Approximate values: calculated results with some random noise added.

With exchange and correlation described by approximate r2SCAN, the energy at the top of the highest solute-atom jump for migration of the Re_Ti–V_Ti pair in rock salt titanium monocarbide (remark: The search reached its limit of time before it had tried every likely hop, so a lower path is likelier than usual; The C atoms round a vacancy of Ti can bond to each other in many ways, of which a search meets only some) is 5.1 eV.
For reference, the approximate HSE06 pair binding energy for neutral defects (positive if bound) for a Ca-for-La substitution next to the La vacancy (CaLa–VLa) in rhombohedral lanthanum aluminum oxide (#167) (remark: the host may rearrange around Ca_La–v_La(0)) is 1.13 eV.
Evaluating the pair binding energy for N_O³⁺ + V_La⁻ ⇌ (N_O–V_La)²⁺ (positive if bound) for a N-for-O substitution next to the La vacancy (NO–VLa) in hexagonal lanthanum(III) oxide (remark: the host may rearrange around N_O(+3); N_O(+3) may not be converged; the host may rearrange around v_La(-1)) with approximate PBE0 gives 4.7 eV.
The value we adopt for the approximate HSE06 pair binding energy for neutral defects (positive if bound) of a La-for-Hf substitution next to a La-for-Hf substitution (LaHf–LaHf) in ferroelectric orthorhombic hafnium dioxide is 0.9 eV.
Next is N interstitial migration in hcp cobalt metal, where approximate r2SCAN puts the upper bound to the energy barrier for migration in three dimensions at 1.34 eV.
In approximate HSE06, the (+/0) charge transition level above the VBM associated with a Ti-for-Hf substitution next to an Y-for-Zr substitution (TiHf–YZr) in ordered Hf0.5Zr0.5O2 (#7, modeled as an ordered alloy) (remark: the host may rearrange around Ti_Hf–Y_Zr(+1)) is 0.84 eV.
In the case of an O-for-P substitution next to the In vacancy (OP–VIn) in indium(III) phosphide (remark: O_P–v_In(+2) can rearrange into a lower defect; O_P–v_In can rearrange into a lower defect; the host may rearrange around O_P–v_In(+2); v_In(0) can rearrange into a lower defect; the host may rearrange around v_In(0); v_In can rearrange into a lower defect), the pair binding energy for O_P⁺ + V_In⁰ + h⁺ ⇌ (O_P–V_In)²⁺ (positive if bound) from approximate HSE06 is 1.13 eV.
The approximate r2SCAN (Ansatz, on VASP's structure) result for the segregation energy relative to the bulk of sample 4 of the junction between Si0.5Ge0.5 and amorphous Ti0.33(Si,Ge)0.67 with Al in place of Ge (atomic layer 2, site 4, first coordination shell: 1 Ti, 3 Ge, 1 Si) is -0.73 eV.
With exchange and correlation described by approximate HSE06, the pair binding energy for neutral defects (positive if bound) for an Ag-for-Zn substitution next to a Na-for-Zn substitution (AgZn–NaZn) in sphalerite (zinc(II) sulfide) is 0.84 eV.
Going by approximate HSE06, the pair binding energy for neutral defects (positive if bound) for the O vacancy next to the H interstitial (V_O–H_i) in cubic scandium(III) oxide (remark: the atom fills the vacancy) should be 3.01 eV.
Going by approximate r2SCAN with HSE06 band edges, the p-SBH for Ca on InGaAs2(110) (remark: this method failed a lab check: a barrier's change between two contacts on one III–V crystal; this method failed a lab check: a barrier's change between two nitrides or other such compounds on Si or Ge) should be 0.84 eV.
Result for interfacial Si occupying Al or Ga lattice sites in the Al0.25Ga0.75As/GaAs(001) heterostructure (2D concentration of 1.56×10¹⁴ atoms per cm²), approximate HSE06 level, energy on the Ga site in the third GaAs atomic layer relative to the main interface site: about 0.07 eV.
Within the approximate r2SCAN approximation, the ΔE_seg (bulk Si → interface) for Mg in place of Ge or Si at the interface of Si on Si0.75Ge0.25(001) (1.66×10¹⁴ per cm²) (remark: the alloy is an ordered stand-in) takes the value about -0.28 eV.
We report the approximate HSE06 + SOC valence band step from the second layer to the first layer for In0.6875Ga0.3125As/In0.9375Al0.0625As0.6875P0.3125 on a (001) In0.75Ga0.25As substrate as about 0.04 eV.
Next is a F-for-O substitution next to a F-for-O substitution (FO–FO) in alpha-quartz silicon dioxide (#154), where approximate HSE06 puts the (0/2-) charge transition level above the VBM at 7.36 eV.
For an Al-for-Zr substitution next to a N-for-O substitution (AlZr–NO) in monoclinic zirconium oxide (#14) (remark: the host may rearrange around Al_Zr–N_O(0)), approximate HSE06 gives the (2+/0) charge transition level below the CBM as about 3.1 eV.
Method: approximate r2SCAN; property: E_f^vac; structure: migration of the Pd_W–V_W pair in wolfram; value: about 3.50 eV.
